These calculated values have been blurred a little, so none is exact.

System: a defect pair of a substitutional N impurity at the P site and a substitutional Si impurity at the Ga site (NP–SiGa) in GaP; functional: approximate HSE06 hybrid DFT; binding energy (positive if they attract) (Fermi level at mid-gap): about 0.11 eV.
For C on O's site next to interstitial H in alpha-Al2O3 (R-3c), the approximate PBE0 binding energy (positive if they attract) (C_O(+2) + H_i(+1) → C_O–H_i(+3)) is 0.64 eV.
With the approximate HSE06 hybrid DFT functional, the binding energy (positive if they attract) (Fermi level at mid-gap) for a defect pair of a substitutional Te impurity at the As site and a vacant Al site (TeAs–VAl) in AlAs (remark: v_Al can rearrange into a lower defect) works out to about 1.78 eV.
In approximate r2SCAN meta-GGA, the binding energy (positive if they attract) (C_Si(0) + v_Si(-3) → C_Si–v_Si(-3)) associated with a defect pair of a C-on-Si antisite defect and a vacant Si site (CSi–VSi) in 4H-SiC (remark: C_Si–v_Si can rearrange into a lower defect; v_Si can rearrange into a lower defect) is about 0.4 eV.
At the approximate HSE06 hybrid DFT level, the binding energy (positive if they attract) (Fermi level at the valence band's top) for a defect pair of Zn at a substitutional site and the vacancy (ZnSi–VSi) in Si is about 2.3 eV.
The approximate HSE06 hybrid DFT number for the binding energy (positive if they attract) (Y_Hf(-1) + Cu_i(+1) → Y_Hf–Cu_i(0)) of a defect pair of a substitutional Y impurity at the Hf site and Cu in an interstitial position (Y<sub>Hf</sub>–Cu<sub>i</sub>) in baddeleyite-type HfO<sub>2</sub> is about -0.03 eV.
Based on approximate PBE0, the binding energy (positive if they attract) (Ba_Hf(-2) + N_O(+1) → Ba_Hf–N_O(-1)) for Ba on Hf's site next to N on O's site in monoclinic HfO2 (P21/c) is estimated at 1.86 eV.
Question: For a defect pair of a substitutional Sn impurity at the Ge site and a vacant Si site (SnGe–VSi) in zinc-blende Si<sub>0.5</sub>Ge<sub>0.5</sub> (chemically ordered alloy) (remark: Sn_Ge(0) can rearrange into a lower defect), what is the binding energy (positive if they attract) (Fermi level at mid-gap) in approximate HSE06 hybrid DFT? Answer: 0.70 eV.
We consider a defect pair of a substitutional As impurity at the Si site and a substitutional As impurity at the Si site (AsSi–AsSi) in α-quartz SiO<sub>2</sub> (P3<sub>2</sub>21) (remark: the host may rearrange around As_Si–As_Si(0)), for which the approximate HSE06 hybrid DFT binding energy (positive if they attract) (As_Si(-1) + As_Si(+1) → As_Si–As_Si(0)) is 2.15 eV.
